melt-quenched amorphous Al-doped TiO2 (23 cation % Al) was studied in ML-r2SCAN+rVV10 (remark: a learned potential made the glass), where its Young modulus equals 133 GPa. Ba2Sr4ZrSiO10 in Immm was studied in ML-HSE, where its ε_∞ equals 3.47. K2Mo4O13 in P63 was studied in ML-r2SCAN+U, where its shear elastic modulus equals 21.2 GPa. Within ML-r2SCAN+rVV10 with HSE06 band edges, a Ti2CCl2 contact to Sb2Te3 monolayer (remark: this method failed a lab check) is found to have a barrier height Φ_Bn of 0.23 eV. a BaCu2Sb4(011) slab in Fddd was studied in ML-r2SCAN+rVV10, where its surface energy equals 0.58 J m-2. Within ML-r2SCAN+rVV10 with HSE06 band edges, a TiS2 contact to WSi2N4 monolayer (remark: this method failed a lab check) is found to have a barrier height Φ_Bn of 2.38 eV. Within ML-r²SCAN, the (01-1) surface of Mg2Nb2O7 in P-1 is found to have a surface energy of 0.84 J m-2. melt-quenched amorphous Li/Zr-doped SiO2 (10 cation % Li and 6 cation % Zr) was studied in ML-r2SCAN+rVV10 (remark: a learned potential made the glass), where its ρ equals 2.39 g/cm³. An Al dopant on a Ge site in Cu2CdGeTe2Se2 in Fmm2 was studied in ML-r2SCAN+rVV10 with HSE06 band edges (remark: further charges may be stable), where its (0/1−) CTL above the VBM equals 0.02 eV. Zn2Ni6HgO9 in R3m was studied in ML-r²SCAN, where its shear elastic modulus equals 54 GPa. Within ML-r2SCAN+rVV10, Mg2AuCrSe4 in Cm is found to have an enthalpy of formation of -0.90 eV atom⁻¹. Within ML-r²SCAN, a Sr4Hf4Mo6O21(10-10) slab in P3m1 is found to have a surface energy of 1.54 J m-2. Within ML-r2SCAN and r2SCAN+rVV10, BaSr2Cd6Sb6 in Fm-3m is found to have an ε_∞ of 14.5. rhombohedral LiTaO3(11-20) with a hexagonal Sr(10-11) overlayer was studied in ML-r2SCAN+rVV10 (remark: this method failed a lab check), where its interface separation energy equals 1.61 J m-2. Within ML-r²SCAN, a Ta3GaFe8(10-13) slab in P3m1 is found to have a surface energy of 2.66 J m-2. Within ML-r2SCAN+rVV10 with HSE06 band edges, Ir(001) on MgF2(101) (rutile structure) is found to have a barrier height Φ_Bn of 4.01 eV. K4Ag2Pb3O6 in P4/mcc was studied in ML-r²SCAN, where its ion-clamped dielectric constant (r²SCAN) equals 4.30. melt-quenched amorphous Si32.9Al1.4O61.8N3.9 was studied in ML-r2SCAN+rVV10 (remark: a learned potential made the glass), where its ρ equals 2.30 g/cm³. Within ML-HSE06 with spin–orbit coupling, GaAsSb (Sb fraction 0.1875)/In0.75Al0.25As0.5625Sb0.4375, pseudomorphic on InP(001) (remark: this method failed a lab check) is found to have a conduction band offset of In0.75Al0.25As0.5625Sb0.4375 with respect to GaAs0.8125Sb0.1875 of 0.17 eV. a-Zn0.6Ho0.4S1.2/GaN was studied in ML-r2SCAN with hybrid band edges (remark: a learned potential made the glass; this method failed a lab check; 4f levels left out), where its conduction band offset of Zn0.6Ho0.4S1.2 with respect to GaN equals 1.07 eV. Within ML-r2SCAN+rVV10, Zr3Se5 in R-3m is found to have a bulk modulus B_0 of 47.6 GPa. GaTi in contact with a-ZrO2, with 7 O/nm² at the interface was studied in ML-r²SCAN (remark: a learned potential made the glass), where its unrelaxed W_sep equals 3.57 J m-2. Within ML-r²SCAN, a Nb7TlFe7Co7(01-12) slab in R-3 is found to have a surface energy of 2.50 J m-2. Hf4Nb6Al4Co12B11 in Cmmm was studied in ML-r²SCAN, where its enthalpy of formation equals -0.61 eV atom⁻¹.